A fitted model's guesses for possibly hypothetical materials (not first-principles results):

We ran an ML model of a dielectric-dependent hybrid + spin-orbit coupling on a β-Al0.75Ga1.25O3/β-Al0.75In0.25GaO3 heterostructure, (001) orientation, at the in-plane lattice constant of β-Al0.25Ga1.75O3 (remark: this method failed a lab check) and found that its hole barrier from the first layer into the second is -0.03 eV.

When a K0.5Na0.5NbO3/BaZr0.25Ti0.75O3 heterostructure, (001) orientation, at the in-plane lattice constant of Ba0.5Ca0.5HfO3 is calculated with an ML model of a dielectric-dependent hybrid + spin-orbit coupling (remark: this method failed a lab check), the hole barrier from the first layer into the second is 0.20 eV.

We ran an ML model of a dielectric-dependent hybrid + spin-orbit coupling on Sr0.5Pb0.5SnO3/PbHfO3 on BiScO3(001) (remark: this method failed a lab check) and found that its hole barrier from the first layer into the second is -0.31 eV.

When a La0.5Bi0.5LuO3/SrTi0.75Ge0.25O3 heterostructure, (001) orientation, at the in-plane lattice constant of CaZr0.5Hf0.5O3 is calculated with an ML model of a dielectric-dependent hybrid + spin-orbit coupling (remark: this method failed a lab check), the hole barrier from the first layer into the second is 0.75 eV.

We ran an ML model of a dielectric-dependent hybrid + spin-orbit coupling on a β-In0.25Ga1.75O3/β-Al0.25In0.25Ga1.5O3 heterostructure, (010) orientation, at the in-plane lattice constant of β-AlGaO3 (remark: this method failed a lab check) and found that its hole barrier from the first layer into the second is -0.03 eV.

We ran an ML model of a dielectric-dependent hybrid + spin-orbit coupling on a NaTaO3/LaAl0.5Sc0.5O3 heterostructure, (001) orientation, at the in-plane lattice constant of CaHfO3 (remark: this method failed a lab check) and found that its hole barrier from the first layer into the second is -0.04 eV.

We ran an ML model of a dielectric-dependent hybrid + spin-orbit coupling on CaHfO3/Ca0.5Pb0.5SnO3 on Sr0.5Pb0.5SnO3(001) (remark: this method failed a lab check) and found that its hole barrier from the first layer into the second is -1.05 eV.

We ran an ML model of a dielectric-dependent hybrid + spin-orbit coupling on a β-Al0.75In0.25GaO3/β-Al0.5In0.25Ga1.25O3 heterostructure, (001) orientation, at the in-plane lattice constant of β-Ga2O3 (remark: this method failed a lab check) and found that its hole barrier from the first layer into the second is -0.09 eV.

When a SrSnO3/Sr0.5Pb0.5SnO3 heterostructure, (001) orientation, at the in-plane lattice constant of CaHfO3 is calculated with an ML model of a dielectric-dependent hybrid + spin-orbit coupling (remark: this method failed a lab check), the hole barrier from the first layer into the second is -1.23 eV.

We ran an ML model of a dielectric-dependent hybrid + spin-orbit coupling on a β-Al0.5In0.5GaO3/β-AlIn0.25Ga0.75O3 heterostructure, (001) orientation, at the in-plane lattice constant of β-Al1.5In0.25Ga0.25O3 (remark: this method failed a lab check) and found that its hole barrier from the first layer into the second is 0.41 eV.

We ran an ML model of a dielectric-dependent hybrid + spin-orbit coupling on Sr0.5Ca0.5Hf0.75Sn0.25O3/La0.5Bi0.5ScO3 on AgNbO3(001) (remark: this method failed a lab check) and found that its hole barrier from the first layer into the second is -1.47 eV.

When LaGa0.75Lu0.25O3/PbTiO3 on Na0.5Ag0.5TaO3(001) is calculated with an ML model of a dielectric-dependent hybrid + spin-orbit coupling (remark: this method failed a lab check), the hole barrier from the first layer into the second is -1.01 eV.

When a CaHfO3/Ba0.5Sr0.5TiO3 heterostructure, (001) orientation, at the in-plane lattice constant of PbTiO3 is calculated with an ML model of a dielectric-dependent hybrid + spin-orbit coupling (remark: this method failed a lab check), the hole barrier from the first layer into the second is -0.68 eV.

We ran an ML model of a dielectric-dependent hybrid + spin-orbit coupling on a NaNbO3/Sr0.5Pb0.5Hf0.5Ti0.5O3 heterostructure, (001) orientation, at the in-plane lattice constant of KTaO3 (remark: this method failed a lab check) and found that its hole barrier from the first layer into the second is -0.86 eV.

When a β-Ga2O3/β-Al0.25Ga1.75O3 heterostructure, (010) orientation, at the in-plane lattice constant of β-Al1.25In0.25Ga0.5O3 is calculated with an ML model of a dielectric-dependent hybrid + spin-orbit coupling (remark: this method failed a lab check), the hole barrier from the first layer into the second is -0.03 eV.

When β-Al0.75Ga1.25O3/β-In0.5Ga1.5O3 on β-Ga2O3(−201) is calculated with an ML model of a dielectric-dependent hybrid + spin-orbit coupling (remark: this method failed a lab check), the hole barrier from the first layer into the second is -0.41 eV.

We ran an ML model of a dielectric-dependent hybrid + spin-orbit coupling on β-Al0.5In0.25Ga1.25O3/β-Al0.5Ga1.5O3 on β-Al0.75In0.5Ga0.75O3(010) (remark: this method failed a lab check) and found that its hole barrier from the first layer into the second is 0.00 eV.

When a LaGaO3/NaNb0.75Sb0.25O3 heterostructure, (001) orientation, at the in-plane lattice constant of Ba0.5Pb0.5TiO3 is calculated with an ML model of a dielectric-dependent hybrid + spin-orbit coupling (remark: this method failed a lab check), the hole barrier from the first layer into the second is 0.09 eV.

We ran an ML model of a dielectric-dependent hybrid + spin-orbit coupling on β-AlIn0.5Ga0.5O3/β-AlIn0.25Ga0.75O3 on β-Al0.75Ga1.25O3(001) (remark: this method failed a lab check) and found that its hole barrier from the first layer into the second is 0.23 eV.

When a β-Al1.5Ga0.5O3/β-AlIn0.5Ga0.5O3 heterostructure, (010) orientation, at the in-plane lattice constant of β-AlGaO3 is calculated with an ML model of a dielectric-dependent hybrid + spin-orbit coupling (remark: this method failed a lab check), the hole barrier from the first layer into the second is -0.18 eV.

We ran an ML model of a dielectric-dependent hybrid + spin-orbit coupling on a β-Ga2O3/β-AlGaO3 heterostructure, (−201) orientation, at the in-plane lattice constant of β-Al0.5In0.25Ga1.25O3 (remark: this method failed a lab check) and found that its hole barrier from the first layer into the second is 0.17 eV.

We ran an ML model of a dielectric-dependent hybrid + spin-orbit coupling on β-Sc2O3/β-Al1.25Ga0.75O3 on β-Al0.5Ga1.5O3(−201) (remark: this method failed a lab check) and found that its hole barrier from the first layer into the second is 0.40 eV.

We ran an ML model of a dielectric-dependent hybrid + spin-orbit coupling on a β-Al0.75Ga1.25O3/β-Al1.25Ga0.75O3 heterostructure, (010) orientation, at the in-plane lattice constant of β-AlGaO3 (remark: this method failed a lab check) and found that its hole barrier from the first layer into the second is 0.09 eV.

We ran an ML model of a dielectric-dependent hybrid + spin-orbit coupling on Sr0.5Pb0.5Zr0.75Hf0.25O3/LaLuO3 on YInO3(001) (remark: this method failed a lab check) and found that its hole barrier from the first layer into the second is 0.28 eV.